Estimated by a model fitted to DFT

We ran surrogate r²SCAN+rVV10 on the hexagonal titanium silicon carbide (0001)/cubic aluminum arsenide (110) interface (remark: this method failed a lab check: work of separation) and found that its ideal work of separation is 2.84 J m-2.
We ran surrogate r²SCAN+rVV10 on the trigonal ditantalum nitride (10$\bar{1}$0)/monoclinic LiTa$_{3}$O$_{8}$(110) interface (remark: this method failed a lab check: work of separation) and found that its ideal work of separation is 1.7 J m-2.
We ran surrogate r²SCAN+rVV10 on the cubic mercuric fluoride (111)/rhombohedral thallium bismuth telluride (0001) interface and found that its ideal work of separation is 0.62 J m-2.
We ran surrogate r²SCAN+rVV10 on the cubic barium stannate (110)/cubic lithium sulfide (110) interface and found that its ideal work of separation is 1.38 J m-2.
When R-3m TlSbTe2(0001) on C2/m Ga4GeO8(20-1) is calculated with surrogate r²SCAN+rVV10, the ideal work of separation is 0.39 J m-2.
We ran surrogate r²SCAN+rVV10 on the tetragonal barium ditelluride (112)/cubic strontium fluoride (110) interface and found that its ideal work of separation is 0.58 J m-2.
We ran surrogate r²SCAN+rVV10 on P-3m1 Ta2C(10-10) on I41/amd YPO4(110) (remark: this method failed a lab check: work of separation) and found that its ideal work of separation is 1.94 J m-2.
We ran surrogate r²SCAN+rVV10 on the cubic SrHg(110)/rhombohedral RbSmO$_{2}$(10$\bar{1}$4) interface (remark: this method failed a lab check: work of separation) and found that its ideal work of separation is 0.66 J m-2.
When the cubic aluminum antimonide (110)/tetragonal Cu$_{2}$CdSiTe$_{4}$(110) interface is calculated with surrogate r²SCAN+rVV10, the ideal work of separation is 0.77 J m-2.
We ran surrogate r²SCAN+rVV10 on the cubic lanthanum(111)/cubic ZrMo$_{2}$(111) interface and found that its ideal work of separation is 3.39 J m-2.
When Fm-3m Co2MnAl(110) on Pm-3m BaSnO3(100) is calculated with surrogate r²SCAN+rVV10 (remark: this method failed a lab check: work of separation), the ideal work of separation is 2.51 J m-2.
We ran surrogate r²SCAN+rVV10 on the hexagonal potassium phosphide (10$\bar{1}$0)/trigonal BaMg$_{2}$Bi$_{2}$(0001) interface and found that its ideal work of separation is 0.68 J m-2.
When a tantalum(110) coating on 4H-structured silicon carbide (10$\bar{1}$0) is calculated with surrogate r²SCAN+rVV10 (remark: this method failed its lab check), the ideal work of separation is 3.87 J m-2.
We ran surrogate r²SCAN+rVV10 on the orthorhombic lanthanum rhodate (001)/trigonal silicon nitride (10$\bar{1}$0) interface and found that its ideal work of separation is 4.36 J m-2.
We ran surrogate r²SCAN+rVV10 on the cubic ceria(111)/orthorhombic BaAu$_{2}$P$_{4}$(001) interface and found that its ideal work of separation is 0.97 J m-2.
We ran surrogate r²SCAN+rVV10 on an aluminum(001) coating on Nb-terminated Nb$_{2}$AlC(0001) (remark: this method has passed no lab check, and failed one on pairs that react) and found that its ideal work of separation is 4.34 J m-2.
When the tetragonal yttrium disilicide (001)/tetragonal Rb$_{2}$HgO$_{2}$(001) interface is calculated with surrogate r²SCAN+rVV10 (remark: this method failed a lab check: work of separation), the ideal work of separation is 0.35 J m-2.
We ran surrogate r²SCAN+rVV10 on the tetragonal bismuth oxyiodide (001)/orthorhombic barium zinc fluoride (110) interface and found that its ideal work of separation is 0.21 J m-2.
We ran surrogate r²SCAN+rVV10 on a rhodium(111) coating on molybdenum monoboride (110) (remark: this method has passed no lab check, and failed one on pairs that react) and found that its ideal work of separation is 4.65 J m-2.
We ran surrogate r²SCAN+rVV10 on Cmcm HfSi2(010) on R-3c Ga2O3(01-12) (remark: this method failed a lab check: work of separation) and found that its ideal work of separation is 2.71 J m-2.
We ran surrogate r²SCAN+rVV10 on the cubic TmAu(111)/cubic cobalt disilicide (111) interface and found that its ideal work of separation is 2.85 J m-2.
When the hexagonal manganese arsenide (10$\bar{1}$0)/cubic germanium telluride (111) interface is calculated with surrogate r²SCAN+rVV10 (remark: this method failed a lab check: work of separation), the ideal work of separation is 0.67 J m-2.
We ran surrogate r²SCAN+rVV10 on the tetragonal tungsten disilicide (001)/tetragonal CoPt(100) interface and found that its ideal work of separation is 4.57 J m-2.
We ran surrogate r²SCAN+rVV10 on the orthorhombic platinum digermanide (101)/cubic silver(100) interface and found that its ideal work of separation is 1.95 J m-2.
When the cubic TmIn$_{3}$(110)/cubic LuIr$_{2}$(111) interface is calculated with surrogate r²SCAN+rVV10, the ideal work of separation is 3.32 J m-2.
When the tetragonal dimolybdenum nitride (001)/tetragonal dicobalt boride (110) interface is calculated with surrogate r²SCAN+rVV10, the ideal work of separation is 3.93 J m-2.
We ran surrogate r²SCAN+rVV10 on the monoclinic Gd$_{3}$BiO$_{3}$(100)/orthorhombic strontium bismuth tantalate (100) interface and found that its ideal work of separation is 1.8 J m-2.
When the cubic K$_{3}$OI(110)/cubic copper(I) chloride (110) interface is calculated with surrogate r²SCAN+rVV10, the ideal work of separation is 0.4 J m-2.
When the cubic beryllium sulfide (111)A/cubic rubidium hexachlorotellurate (111) interface is calculated with surrogate r²SCAN+rVV10, the ideal work of separation is 0.47 J m-2.
When the tetragonal copper aluminum disulfide (110)/cubic copper(I) iodide (110) interface is calculated with surrogate r²SCAN+rVV10, the ideal work of separation is 0.23 J m-2.
We ran surrogate r²SCAN+rVV10 on the orthorhombic Pt$_{2}$Ge$_{3}$(100)/trigonal bismuth phosphate (10$\bar{1}$0) interface (remark: this method failed a lab check: work of separation) and found that its ideal work of separation is 1.06 J m-2.
When the hexagonal zirconium(10$\bar{1}$1)/trigonal SrMg$_{2}$As$_{2}$(0001) interface is calculated with surrogate r²SCAN+rVV10 (remark: this method failed a lab check: work of separation), the ideal work of separation is 1.62 J m-2.